# Machine-learning estimates for real and hypothetical materials (not simulated directly)

| compound | symmetry | system | theory | remark | result |
|---|---|---|---|---|---|
| As6 O20 Si1 Te3 | #65 | (100) surface plane | ML-r²SCAN | - | ionization potential 6.45 eV |
| Si2 Sn1 Zr6 | #71 | (110) surface plane | ML-RPBE | - | energy of oxygen adsorption with the revised Perdew–Burke–Ernzerhof (RPBE) functional -3.10 eV |
| Ga2O(PO4) | P-1 | - | ML-r²SCAN | - | conduction-band effective mass 0.92 m0 |
| In0.875Ga0.125As0.4375P0.5625/Al0.0625Ga0.9375As on InP(001) | - | - | ML-HSE06 with spin–orbit coupling | this method failed a lab check | band offset VBM(In0.875Ga0.125As0.4375P0.5625) − VBM(Al0.0625Ga0.9375As) -0.32 eV |
| Ca3Nb10Co4N8 | P1 | (012) surface | ML-RPBE | - | energy of nitrogen adsorption with the revised Perdew–Burke–Ernzerhof (RPBE) functional -1.77 eV |
| Ba(OH)2 | Pnma | (001) surface, from the bulk band edges | ML-HSE06 | - | ionization potential 5.96 eV |
| Ti2NbMo2 | R-3m | - | ML-r²SCAN | - | formation enthalpy -0.08 eV atom⁻¹ |
| Ta2Ni/Ga2AsP (110) stack | - | - | ML-r²SCAN | - | specific interface energy γi 0.73 J m-2 |